Estimates for ideal, clean interfaces

{"formula": "P63/mmc Cd(10-11) on Cmc21 Sr2Nb2O7(010)", "xc": "surrogate r2SCAN+rVV10", "remark": "this method failed a lab check: work of separation", "work of separation per unit area [J m-2]": 0.46}
{"formula": "R-3m HgIn (01-12) grown on I4/mmm NbGa3 (001)", "xc": "surrogate r2SCAN+rVV10", "work of separation per unit area [J m-2]": 1.85}
{"formula": "Fm-3m Ni (111) grown on Pnma Ni2Ge (100)", "xc": "surrogate r2SCAN+rVV10", "work of separation per unit area [J m-2]": 3.39}
{"formula": "Hf (0001)/rhombohedral trifluoride-type AlF3 (11−20) stack", "xc": "surrogate r2SCAN+rVV10", "remark": "this method failed a lab check: a work of adhesion's change between two substrates", "interface separation energy [J m-2]": 1.13}
{"formula": "P2_13 RhSi (110) grown on R-3m NaLuS2 (10-14)", "xc": "surrogate r2SCAN+rVV10", "remark": "this method failed a lab check: work of separation", "work of separation per unit area [J m-2]": 0.75}
{"formula": "P6/mmm YCu5 (10-10) grown on Pmn2_1 Cu2MgSiSe4 (010)", "xc": "surrogate r2SCAN+rVV10", "remark": "this method failed a lab check: work of separation", "work of separation per unit area [J m-2]": 1.34}
{"formula": "Cmc2_1 Mg2PN3 (100) grown on Pmn2_1 Te2SO7 (110)", "xc": "surrogate r2SCAN+rVV10", "work of separation per unit area [J m-2]": 1.33}
{"formula": "Pm-3m KMgF3 (100) grown on F-43m ZnS (100)", "xc": "surrogate r2SCAN+rVV10", "work of separation per unit area [J m-2]": 0.69}
{"formula": "Fm-3m Pd (110) grown on P6_3/mmc Cd (0001)", "xc": "surrogate r2SCAN+rVV10", "work of separation per unit area [J m-2]": 3.23}
{"formula": "P42/mnm GeO2(100) on Pnma ThS2(100)", "xc": "surrogate r2SCAN+rVV10", "work of separation per unit area [J m-2]": 0.42}
{"formula": "Pnnm RuSb2(110) on Fm-3m Na2S(110)", "xc": "surrogate r2SCAN+rVV10", "work of separation per unit area [J m-2]": 0.58}
{"formula": "P-3m1 Ni2In3 (10-10) grown on Pnma YAlO3 (110)", "xc": "surrogate r2SCAN+rVV10", "remark": "this method failed a lab check: work of separation", "work of separation per unit area [J m-2]": 1.3}
{"formula": "R-3m Bi4Se3 (0001) grown on Pm-3m SrTl (111)", "xc": "surrogate r2SCAN+rVV10", "work of separation per unit area [J m-2]": 1.05}
{"formula": "Imm2 Cu2SnTe3 (010) grown on R-3m Ca2PI (0001)", "xc": "surrogate r2SCAN+rVV10", "remark": "this method failed a lab check: work of separation", "work of separation per unit area [J m-2]": 0.17}
{"formula": "P6/mmm YSi2(10-10) on Pm-3m FeCo(110)", "xc": "surrogate r2SCAN+rVV10", "work of separation per unit area [J m-2]": 3.39}
{"formula": "Ti (0001)/ruthenium diboride-type OsB2 (110) stack", "xc": "surrogate r2SCAN+rVV10", "remark": "this method has passed no lab check, and failed one on pairs that react", "interface separation energy [J m-2]": 5.48}
{"formula": "P-6m2 MoP (0001) grown on P-3m1 HfSe2 (0001)", "xc": "surrogate r2SCAN+rVV10", "remark": "this method failed a lab check: work of separation", "work of separation per unit area [J m-2]": 1.87}
{"formula": "Pm-3m YbPd(111) on P6/mmm YSi2(11-20)", "xc": "surrogate r2SCAN+rVV10", "work of separation per unit area [J m-2]": 2.72}
{"formula": "Fd-3m NdMg2(110) on I-42d SiO2(100)", "xc": "surrogate r2SCAN+rVV10", "remark": "this method failed a lab check: work of separation", "work of separation per unit area [J m-2]": 2.76}
{"formula": "I4_1/amd Sn (100) grown on P6/mmm La10Si8O3 (10-10)", "xc": "surrogate r2SCAN+rVV10", "work of separation per unit area [J m-2]": 1.62}
{"formula": "Fd-3m NdPt2(110) on Pnma CaTiO3(001)", "xc": "surrogate r2SCAN+rVV10", "remark": "this method failed a lab check: work of separation", "work of separation per unit area [J m-2]": 1.78}
{"formula": "Pm-3m NbIr3 (110) grown on Pm-3m NbO (100)", "xc": "surrogate r2SCAN+rVV10", "work of separation per unit area [J m-2]": 4.91}
{"formula": "F-43m BeS(110) on Pnma Sr3SiO(001)", "xc": "surrogate r2SCAN+rVV10", "work of separation per unit area [J m-2]": 0.7}
{"formula": "F-43m NbFeSb (110) grown on Pnma LaYO3 (100)", "xc": "surrogate r2SCAN+rVV10", "work of separation per unit area [J m-2]": 2.13}
{"formula": "Os (0001)/HfO2 (100) (polar orthorhombic hafnia type) stack", "xc": "surrogate r2SCAN+rVV10", "remark": "this method failed a lab check: a work of adhesion's change between two substrates", "interface separation energy [J m-2]": 1.74}
{"formula": "P63/mmc PdTe(10-10) on Pnma SrGd2O4(001)", "xc": "surrogate r2SCAN+rVV10", "remark": "this method failed a lab check: work of separation", "work of separation per unit area [J m-2]": 0.6}
{"formula": "Fm-3m ZrB12 (111) grown on Pnnm InS (010)", "xc": "surrogate r2SCAN+rVV10", "remark": "this method failed a lab check: work of separation", "work of separation per unit area [J m-2]": 1.92}
{"formula": "I4_1/amd MoB (001) grown on Fm-3m Rb2Se (110)", "xc": "surrogate r2SCAN+rVV10", "remark": "this method failed a lab check: work of separation", "work of separation per unit area [J m-2]": 0.8}
{"formula": "Pm-3m TaIr3(111) on I4/mmm Y2BiO2(001)", "xc": "surrogate r2SCAN+rVV10", "work of separation per unit area [J m-2]": 3.33}
{"formula": "Fm-3m GeTe(100) on P21/c As2Se3(010)", "xc": "surrogate r2SCAN+rVV10", "work of separation per unit area [J m-2]": 0.33}
{"formula": "Fm-3m Rb2SnCl6(100) on Pca21 ZrO2(110)", "xc": "surrogate r2SCAN+rVV10", "work of separation per unit area [J m-2]": 0.43}
{"formula": "Pnma IrGe (011) grown on P-6m2 NbN (10-10)", "xc": "surrogate r2SCAN+rVV10", "work of separation per unit area [J m-2]": 1.42}